Surrogate-model predictions for real and hypothetical materials (not calculations):

yttrium hafnium hydride Y₂HfH₇ (P3̄m1); ML-HSE06; estimated band gap: 0.00 eV